Surrogate-model predictions

[estimated r2SCAN] 3C-silicon carbide, arsenic diffusing interstitially, q = +3: migration barrier = 3.45 eV
[ML-r2SCAN] corundum aluminum oxide, iron diffusing interstitially, q = +4: migration barrier = 4.24 eV
[surrogate HSE06] polar orthorhombic hafnia, rhenium–vacancy pair moving on the hafnium sublattice, q = -1: migration barrier = 3.11 eV
[ML-predicted r2SCAN] monoclinic zirconium dioxide, aluminum diffusing interstitially, q = -1: migration barrier = 2.09 eV